Approximate values from a learned model for known or invented materials.

ML-r2SCAN+U+rVV10 and HSE06 run on Sr3H3LiMgO6 (P213) finished: largest longitudinal piezoelectric voltage constant = 28 mV m/N
ML-r2SCAN+U run on NiSc2GeO6 (I422) finished: hole mass parallel to the c-axis = 6 m₀
ML-r2SCAN+rVV10 run on In10B5As9S9 (Pna21) finished: Young's modulus = 66 GPa
ML-r2SCAN with HSE06 band edges run on α-anhydrous magnesium sulfate, H at an interstitial site (H_i), optimal growth conditions for forming the defect (remark: further charges may be stable) finished: defect formation energy of the +1 charge state for EF at the valence band edge = -1.9 eV
ML-r2SCAN+rVV10 with HSE06 band edges run on P-3m1 SiTe2(0001)/Immm RbO(011) contact (remark: this method failed a lab check) finished: p-type Schottky barrier = 0.9 eV
ML-DFT-r2SCAN run on Hf4K3As8 (P-4m2) finished: electrical resistivity times electron mean free path (ρ·λ) for transport along the best axis = 20 ×10⁻¹⁶ Ω m²
ML-r2SCAN+rVV10 run on Sn8H22CeN3O3 (Cc) finished: VB1–VB2 splitting in the spin channel of the VBM = 0.10 eV
ML-DFT-r2SCAN run on Ba2Zr5O9 (P4/mmm) finished: cohesive energy per atom = 6.9 eV per atom
ML-r2SCAN+SOC run on Cs2RuONCl5 (Pnma) finished: spin-splitting parameter α of the conduction band = 0.000 eV Å
ML-r2SCAN+rVV10 run on YScGa9AsSe4 (Ima2) finished: stiffness coefficient c13 = 36 GPa
ML-r2SCAN and r2SCAN+rVV10 run on KTmHgS3 (Cmcm) finished: ωLO,max = 318 cm-1
ML-DFT-r2SCAN run on Ba4MgLa2 (R-3m) finished: stiffness coefficient c13 = 3 GPa